# Estimates from a network trained on simulations for known or invented materials (not first-principles results)

ML-r2SCAN meta-GGA run on YCu2/Si(001), with Al segregation finished: interface energy = -0.21 J/m²
ML-r2SCAN meta-GGA run on amorphous Al2O3-SiO2-Sc2O3-Y2O3 (molar ratio 63.1:19.8:9.9:7.2) (remark: a learned potential made the glass) finished: estimated gap with tail states = 4.31 eV
ML-r2SCAN meta-GGA run on Tl in Pd at 650 K finished: free energy of segregation to grain boundaries = -0.27 eV
ML-r2SCAN meta-GGA run on ScMn2Si4PtRh8 (Cmmm) finished: formation energy = -0.83 eV/atom